These calculated values have been blurred a little, so none is exact.

System: v<sub>O</sub>-mediated F<sub>O</sub> diffusion in bixbyite In<sub>2</sub>O<sub>3</sub> (q=+3) (remark: The guest and the vacancy have formal charges of one sign, so they may repel, and be kept together only by the definition); functional: approximate HSE; highest TS energy among impurity hops: about 1.27 eV.
Checked the approximate r²SCAN highest TS energy among impurity hops for v<sub>Zr</sub>-mediated Y<sub>Zr</sub> diffusion in tetragonal ZrO<sub>2</sub> (q=-5) (remark: r2SCAN's barrier changed by -0.88 eV from the smaller supercell to the larger, so it may not be converged in the cell's size; The guest and the vacancy have formal charges of one sign, so they may repel, and be kept together only by the definition; With this defect the whole of the smaller supercell can distort from the tetragonal structure, and fall in r2SCAN by 0.9 eV; The lowest form's or the saddle's largest moves, in the smaller cell and then in HSE06, add up to over 0.8 Å, so HSE06's value is less sure) and got 2.6 eV.
In approximate r²SCAN, the highest TS energy among impurity hops associated with v<sub>N</sub>-mediated P<sub>N</sub> diffusion in rocksalt TiN is 3.3 eV.
Applied to B migration by the vacancy mechanism in GaSb (F-43m, zinc-blende, on Ga's site, paired with a vacancy of Ga, charge -3), approximate HSE gives the highest TS energy among impurity hops as 3.15 eV.
Entry for v<sub>B</sub>-mediated Be<sub>B</sub> diffusion in zincblende BAs (q=-4) (remark: The guest and the vacancy have formal charges of one sign, so they may repel, and be kept together only by the definition; In r2SCAN a form with the empty site further from the guest, or the host further rearranged, lies up to 0.3 eV below the lowest compact form; The r2SCAN search in 216 sites also met a path whose top is at only about 3.1 eV): approximate r²SCAN highest TS energy among impurity hops = about 2.1 eV.
